{"formula": "Mg5Cr4Sb3Ir3Au4", "sg": "I-4", "xc": "ML-r²SCAN", "ħω_p [eV]": 2.3}
{"formula": "In0.75Al0.25As0.875Sb0.125/In0.5Al0.3125Ga0.1875P interface, strained to Ge (110)", "xc": "ML-HSE06+SOC", "remark": "this method failed a lab check", "conduction band step from In0.75Al0.25As0.875Sb0.125 to In0.5Al0.3125Ga0.1875P [eV]": 0.6}